Machine-learning estimates, not calculations

With ML-estimated r2SCAN, we obtain for Ti migration by the interstitial mechanism in Cu2O [Pn-3m] (cuprite, charge +4) a migration barrier of 0.85 eV.